Learned estimates of DFT results for known or invented materials (not simulated directly)

- KI (100) [Fm-3m] with a MgCl2 (0001) [P-3m1] overlayer: ML-r²SCAN+rVV10 with HSE06 band edges valence band offset Ev(MgCl2) − Ev(KI) -3.07 eV
- AcGaP (P4/nmm): ML-DFT-HSE06 estimated band gap 0.00 eV
- amorphous Ti45Fe27Zr20Al8 oxide: ML-r²SCAN+rVV10 (remark: a learned potential made the glass) elastic modulus 122 GPa
- GaAs/Zn0.75Mg0.25S0.375Se0.5625Te0.0625 heterostructure on ZnSe(001): ML-HSE06 + spin-orbit coupling (remark: this method failed a lab check) valence band offset Ev(GaAs) − Ev(Zn0.75Mg0.25S0.375Se0.5625Te0.0625) 1.08 eV